B38.5La3.3O48.8N9.3 glass / ML-r2SCAN+rVV10 (remark: a learned potential made the glass) / elastic modulus (E): 56 GPa
amorphous 31.7P2O5–30.9Ta2O5–27.6ZrO2–9.8BaO (mol%) / ML-r2SCAN+rVV10 (remark: a learned potential made the glass) / elastic modulus (E): 69 GPa
amorphous Ge61Zr39 oxide / ML-r2SCAN+rVV10 (remark: a learned potential made the glass) / elastic modulus (E): 82 GPa
amorphous Sb12As19Se39Te30 / ML-r2SCAN+rVV10 (remark: a learned potential made the glass) / elastic modulus (E): 17.5 GPa
Ga26.7Mg12.9Ca4.9O51.1N4.4 glass / ML-r2SCAN+rVV10 (remark: a learned potential made the glass) / elastic modulus (E): 109 GPa
amorphous Zn72In21Sn7 oxide / ML-r2SCAN+rVV10 (remark: a learned potential made the glass) / elastic modulus (E): 100 GPa
amorphous 88.7Al2O3–11.3GeO2 (mol%) / ML-r2SCAN+rVV10 (remark: a learned potential made the glass) / elastic modulus (E): 162 GPa
amorphous Si74Ti10Al9B7 oxide / ML-r2SCAN+rVV10 (remark: a learned potential made the glass) / elastic modulus (E): 63 GPa
amorphous 62HfO2–38WO3 (mol%) / ML-r2SCAN+rVV10 (remark: a learned potential made the glass) / elastic modulus (E): 81 GPa
amorphous 47.1PbO–46GeO2–7La2O3 (mol%) / ML-r2SCAN+rVV10 (remark: a learned potential made the glass) / elastic modulus (E): 42.7 GPa
Co58B28Sr14 glass / ML-r²SCAN (remark: a learned potential made the glass; the modulus is about 15% above a fully relaxed glass's) / elastic modulus (E): 100 GPa
amorphous Sb31Ag7S62 / ML-r2SCAN+rVV10 (remark: a learned potential made the glass) / elastic modulus (E): 22.4 GPa
amorphous Ga11Te25Se64 / ML-r2SCAN+rVV10 (remark: a learned potential made the glass) / elastic modulus (E): 18.1 GPa
amorphous Ba57In13Te30 / ML-r2SCAN+rVV10 (remark: a learned potential made the glass) / elastic modulus (E): 25.6 GPa
amorphous Sb79Zr21 oxynitride with 40% N / ML-r2SCAN+rVV10 (remark: a learned potential made the glass) / elastic modulus (E): 72 GPa
amorphous B34C36Si30 (2.112 g/cc) / ML-r2SCAN+rVV10 (remark: a learned potential made the glass) / elastic modulus (E): 166 GPa